crystal & space group & system & method & remark & result \\
\hline
triclinic RbNa$_{2}$ThB$_{3}$O$_{8}$ & P$\bar{1}$, triclinic & - & ML-HSE & - & predicted band gap 5.9 eV \\
a-Hf$_{0.43}$Si$_{0.4}$La$_{0.17}$O$_{1.62}$N$_{0.2}$ & - & - & ML-r²SCAN & a learned potential made the glass & static relative permittivity 14 \\
monoclinic lithium barium aluminum sulfide (LiBa$_{2}$AlS$_{4}$) & P2$_{1}$/m, monoclinic & (001) surface & ML-r2SCAN+rVV10 & - & surface energy per unit area 0.6 J m⁻² \\
junction between Zn$_{0.375}$Cd$_{0.625}$Se and In$_{0.3125}$Al$_{0.375}$Ga$_{0.3125}$As$_{0.6875}$Sb$_{0.3125}$ (substrate: In$_{0.125}$Al$_{0.875}$Sb(001)) & - & - & ML-HSE06 with spin–orbit coupling & this method failed a lab check & CBO (In$_{0.3125}$Al$_{0.375}$Ga$_{0.3125}$As$_{0.6875}$Sb$_{0.3125}$ relative to Zn$_{0.375}$Cd$_{0.625}$Se) 0.2 eV \\
Al4C3 & R-3m & (0001) surface & ML-r²SCAN & - & ionization potential (IP) 4.2 eV \\
triclinic zinc titanium nitride (Zn$_{4}$TiN$_{4}$) & P1, triclinic & - & ML-r²SCAN & - & predicted band gap 1.5 eV \\
orthorhombic Hg$_{3}$TeS$_{2}$ & Imm2, orthorhombic & (100) surface & ML-r²SCAN & - & surface energy per unit area 0.2 J m⁻² \\
orthorhombic titanium cobalt osmium arsenide (Ti$_{6}$Co$_{5}$OsAs$_{6}$) & Amm2, orthorhombic & (120) surface & ML-r2SCAN+rVV10 & - & E$_{vac}$ − E$_{F}$ 4.2 eV \\